Estimated by a model fitted to DFT

Formula; Symmetry; System; Functional; Result
silicon; -; Ag atom at an interstitial site with charge 0; estimated r2SCAN; rate-limiting migration barrier 0.34 eV
AlN; P63mc; S(i), q = +2, wurtzite; estimated r2SCAN; rate-limiting migration barrier 1.72 eV
Si3N4; P63/m; interstitial Be atoms carrying total charge 0, β-phase; surrogate r2SCAN; kinetic barrier to long-range diffusion 0.62 eV
SiC; F-43m; Fe migration by the vacancy mechanism, 3C, on C's site, paired with a vacancy of C, charge -2; estimated HSE06; rate-limiting migration barrier 4.79 eV
CdTe; F-43m; Au migration by the interstitial mechanism, zinc-blende, charge +1; surrogate HSE06; activation energy for migration 0.41 eV
SnO; P4/nmm; mobile interstitial S, q = -2, tetragonal; surrogate r2SCAN; energy barrier for diffusion (excluding formation) 0.45 eV
SnO2; P42/mnm; rhenium migration by the interstitial mechanism, rutile, charge +3; ML-predicted HSE06; long-range migration barrier 1.75 eV
TiO2; I41/amd; interstitial H in charge state -1, anatase; ML-HSE06; migration barrier 0.8 eV
TiSi2; Fddd; vacancy-assisted Lu on Si sites (with V_Si), C54; ML-predicted r2SCAN; long-range migration barrier 1.84 eV
C; Fd-3m; B migration by the interstitial mechanism, diamond-cubic, charge +3; ML-HSE06; migration enthalpy 1.47 eV
rutile GeO2; -; Pt interstitial [0]; surrogate r2SCAN; migration barrier 0.79 eV
crystalline InGaZnO4, with Ga and Zn ordered in rows; -; Mn_int^+1; ML-predicted r2SCAN; diffusion barrier 0.6 eV
HfO2; P21/c; diffusing Pd interstitials in the 0 charge state, monoclinic; ML-estimated r2SCAN; migration enthalpy 2.24 eV
LiTaO3; R3c; S on interstitial sites carrying total charge +2, rhombohedral; surrogate HSE06; diffusion barrier 1.35 eV
BN; P63/mmc; migration of interstitial Al, hexagonal, charge 0; estimated r2SCAN; migration barrier 0.41 eV
ZnSe; F-43m; 0 state of Sn_int, zinc-blende; ML-estimated r2SCAN; rate-limiting migration barrier 0.71 eV
tetragonal ZrO2; -; Zn in interstitial configuration [0]; ML-r2SCAN; energy barrier for diffusion (excluding formation) 1.36 eV
In2O3; -; mobile interstitial Sn with charge 0, bixbyite; ML-estimated r2SCAN; migration barrier 1.25 eV
Ga2O3; -; interstitial Cr atom carrying total charge 0, β-phase; estimated HSE06; kinetic barrier to long-range diffusion 0.34 eV
Y2O3; Ia-3; S_int [0], bixbyite; ML-r2SCAN; migration barrier 1.27 eV
HfSiO4; -; Ni(i) in the +1 charge state, zircon-type; ML-predicted r2SCAN; migration barrier 0.48 eV
Sc2O3; Ia-3; +1 state of vacancy-mediated F_O (V_O partner), bixbyite; ML-r2SCAN; migration barrier 2.16 eV
ZnTe; F-43m; diffusing Mg interstitials with charge +2, zinc-blende; ML-predicted r2SCAN; long-range migration barrier 0.75 eV
SiO2; P3221; H migration by the interstitial mechanism, α-quartz, charge +1; surrogate r2SCAN; hopping barrier for long-range diffusion 0.48 eV